Properties predicted by machine learning for known or invented materials

When a Pd4AgGa(100) slab (Cmmm) is calculated with ML-GGA-PBEsol, the surface energy σ is 1.52 J m⁻².
We ran ML-r²SCAN on Sr2Mg3In (R-3m) and found that its unscreened plasma frequency is 4.36 eV.
We ran ML-r2SCAN, without spin-orbit coupling, over all directions on Li3Er4Be3Zn3Fe3S18 (Pc) and found that its CBM effective mass is 10.5 mₑ.
We ran ML-r2SCAN with hybrid band edges on a-Hf2Y2O7 on a silicon substrate (remark: a learned potential made the glass; this method failed a lab check) and found that its conduction band offset (barrier for electrons) is 1.64 eV.
We ran ML-r2SCAN+rVV10 with HSE06 band edges on As on Se's site in Sb4(P2Se6)3 (P21/c) (remark: further charges may be stable) and found that its ε(0/-1) − E_v is 0.62 eV.
When the interchange of one Se atom and one Hf atom in HfTaSe (P4/nmm) (charge: 0) is calculated with ML-r²SCAN, the site-exchange energy for two neighboring atoms is 4.13 eV.
We ran ML-HSE06 with spin–orbit coupling on the interface of InxAl1−xAs (x = 0.625) with InxAl1−xAs (x = 0.8125) on InP(001) (remark: this method failed a lab check) and found that its E_v(In0.625Al0.375As) - E_v(In0.8125Al0.1875As) is -0.15 eV.
We ran ML-HSE on the (10-10) surface of CsV(SF4)2 (P-3) (from the bulk band edges) and found that its ionization potential (IP) is 7.43 eV.